Machine-learning estimates, not calculations

formula  symmetry  system  theory  remark  result
diamond-cubic Ge  -  interstitial N atom next to interstitial H  ML-estimated HSE06  -  binding energy of the pair in charge state 0 2.24 eV
ZnS  F-43m  W in interstitial configuration, q = +1, zinc-blende  ML-estimated r2SCAN  -  energy barrier for diffusion (excluding formation) 1.04 eV
SiGe, ordered as zinc blende (the real alloy is random)  -  La_Ge-N_i complex  surrogate HSE06  shallow levels aren't counted  transition level below conduction band (0/-1) 0.15 eV
HfZrO4  Pc  Ta occupying one Zr site with Si substituting for Hf as its nearest neighbour, an ordered alloy  ML-estimated HSE06  -  fixed-charge binding energy for Si_Hf(+1) + Ta_Zr(+1) → Si_Hf–Ta_Zr(+2) 0.11 eV
α-Al2O3  R-3c  Se at a site normally held by O with one C atom in place of a host O atom as its nearest neighbour  ML-HSE06  -  fixed-charge binding energy for C_O(-1) + Se_O(0) → C_O–Se_O(-1) 0.55 eV
zinc-blende GaP  -  Br_P-Si_Ga pair  ML-HSE06  shallow levels aren't counted  transition level above valence band (+2/+1) 0.98 eV
β-Ga2O3  -  +2 state of interstitial W  ML-estimated HSE06  -  long-range migration barrier 1.44 eV
4H-SiC  -  chlorine on the carbon site beside a chlorine atom occupying a carbon site  estimated HSE06  -  binding energy (positive if they attract) (Cl_C(+2) + Cl_C(+2) → Cl_C–Cl_C(+4)) -0.75 eV
monoclinic ZrO2  P21/c  single W atom replacing Zr immediately neighbouring Sr at a site normally held by Zr  ML-predicted HSE06  shallow levels aren't counted  E(+3/+2) − E_VBM 0.27 eV
bixbyite In2O3  Ia-3  N at an interstitial site adjacent to Ta substituting for In  ML-HSE06  -  binding energy in the neutral charge state 1.94 eV
BN  P63/mmc  mobile interstitial Co with charge 0, hexagonal  ML-predicted r2SCAN  -  migration barrier 0.16 eV
CdTe  F-43m  In migration by the interstitial mechanism, zinc-blende, charge +1  ML-estimated HSE06  -  migration barrier 0.85 eV
zinc-blende InP  F-43m  empty In lattice site and As occupying one In site on neighbouring sites  estimated HSE06  -  stabilization energy of the pair in As_In(+1) + v_In(-2) → As_In–v_In(-1) 1.47 eV
wurtzite AlN  -  Zn atom occupying an Al site beside a Zn_Al substitution  ML-HSE06  shallow levels aren't counted  (0/-1) level measured from the valence band maximum 0.81 eV
HfO2  Pca21  interstitial Na atom paired with a single Ba atom replacing Hf at nearest-neighbour distance  ML-estimated HSE06  -  binding energy with pair and constituents neutral 4.62 eV
GaN  -  Mo atom at an interstitial site carrying total charge +1, wurtzite  ML-r2SCAN  -  kinetic barrier to long-range diffusion 1.33 eV
bixbyite Sc2O3  -  nearest-neighbor pair of an extra, interstitial H atom and a La_Sc substitution  estimated HSE06  -  reaction energy gain for La_Sc(0) + H_i(+1) → La_Sc–H_i(+1) 0.08 eV
wurtzite BeO  -  substitutional Mg on the Be site next to interstitial Co  surrogate HSE06  -  binding energy of the complex formed via Mg_Be(-2) + Co_i(-1) → Mg_Be–Co_i(-3) 0.93 eV
quartz (SiO2)  P3221  single K interstitial with an extra Be atom between lattice sites as its nearest neighbour  surrogate HSE06  -  binding energy, neutral complex from neutral partners 0.84 eV
hafnon, HfSiO4  -  Nb occupying one Hf site directly beside the Al-on-Hf substitution  ML-predicted HSE06  shallow levels aren't counted  position of the 0/-1 level above the VBM 4.1 eV
fluorite CaF2  -  nearest-neighbor pair of a Cu atom at an interstitial site and S on the F site  estimated HSE06  shallow levels aren't counted  position of the +5/+4 level above the VBM 1.63 eV
CuAu-I ordered InGaAs2  -  Al in place of one Ga atom next to a V_As vacancy, an ordered alloy  ML-HSE06  -  binding energy (positive if they attract) (Al_Ga(0) + v_As(+1) → Al_Ga–v_As(+1)) 0.06 eV
anatase TiO2  -  Cl_O-H_i complex  estimated HSE06  -  binding energy of the pair in charge state +2 -0.04 eV
B1 MgO  -  O_Mg-Mn_i pair  ML-HSE06  shallow levels aren't counted  transition level above valence band (+4/+3) 0.71 eV
zinc-blende GaAs  -  nearest-neighbor pair of a Be_Ga substitution and As substituting for Ga  ML-predicted HSE06  -  neutral complex dissociation energy 1.16 eV
C  Fd-3m  1NN complex of interstitial K with an extra Cu atom between lattice sites  ML-estimated HSE06  -  binding energy with pair and constituents neutral 2.89 eV
rhombohedral LaAlO3  R-3c  W_La-Co_i complex  ML-estimated HSE06  -  binding energy (Fermi level at the conduction band's bottom) 2.08 eV
2H-WS2  P63/mmc  O_S-Cr_i complex  ML-estimated HSE06  -  binding energy (attraction positive) for O_S(0) + Cr_i(0) → O_S–Cr_i(0) 0.11 eV
2H-MoS2  P63/mmc  arsenic atom occupying a molybdenum site next to substitutional niobium on the molybdenum sublattice  ML-estimated HSE06  -  binding energy (positive if they attract) (between neutral defects) 0.4 eV
hexagonal La2O3  -  complex of a C atom occupying a La site and an extra, interstitial Cr atom  ML-estimated HSE06  -  energy gain upon C_La(+1) + Cr_i(+2) → C_La–Cr_i(+3) 1.46 eV
InGaZnO4  P2/m  complex of Al occupying one In site and a vacancy left by a missing O atom at nearest-neighbour separation, an ordered alloy  ML-estimated HSE06  -  fixed-charge binding energy for Al_In(0) + v_O(0) → Al_In–v_O(0) -0.18 eV
Cu2O  Pn-3m  one Ca atom in place of a host Cu atom as a nearest neighbour of Zr on the Cu sublattice  estimated HSE06  shallow levels aren't counted  E(+2/+1) − E_VBM 1.14 eV